ML-DFT (r2SCAN) predicts that Ba3InN (space group Pm-3m) has a predicted band gap of 0.00 eV.
ML-DFT (r2SCAN) gives a ScFe4Pd4Rh4(112) slab (space group Pmmm) a work function of 4.49 eV.
ML-DFT (r2SCAN) gives Tl3Ca on an a-ZrO2 substrate (remark: a learned potential made the glass; this method failed a lab check) an effective work function of 3.58 eV.
ML-DFT (r2SCAN) predicts that Sr on BAs(001) has an interface energy of -1.97 J/m².
ML-HSE06+SOC predicts that the interface of Ge0.875Sn0.125 with Si0.28125Ge0.71875, pseudomorphic on GaAs(001) (remark: this method failed a lab check) has an electron barrier from the first layer into the second of 0.05 eV.
ML-r²SCAN with hybrid band edges gives an a-Lu0.6Ta0.4O1.9/InP gate stack (remark: a learned potential made the glass; this method failed a lab check) an electron barrier of 2.42 eV.
ML-DFT (r2SCAN) gives SrSc2Pt9 (space group R-3m) a shear modulus of 67 GPa.
ML-r²SCAN+rVV10 with HSE06 band edges gives Pd(100) [Fm-3m] on a Lu2Si2O7(110) [C2/m] substrate (remark: this method failed a lab check) an electron barrier of 2.93 eV.
ML-DFT (r2SCAN) predicts that a PdCoLa5(001) slab (space group P4/mmm) has an adsorption energy of O by r2SCAN of -3.29 eV.
ML-DFT (r2SCAN) gives Li4MnNbW2O12 (space group P1) a predicted band gap of 0.94 eV.
ML-r²SCAN+rVV10 with HSE06 band edges gives monolayer SnSe2 on Cu(110) (remark: this method failed a lab check) an electron barrier of 0.22 eV.
ML-r²SCAN+rVV10 with HSE06 band edges predicts that the ZnGa2O4(100) [Fd-3m]/Cu2ZnGeTe4(001) [I-4] interface has a valence offset (film less substrate) of -3.50 eV.